According to ML-r2SCAN+U, Ba1 Co1 La2 O5 in Immm, no. 71 has a predicted band-gap energy of 2.2 eV.
According to ML-r2SCAN with HSE06 band edges, Br_Se in B4 Ba2 Se13 in P2₁/c, no. 14 (remark: further charges may be stable) has a trap level Et − Ev (+1/0) of 0.8 eV.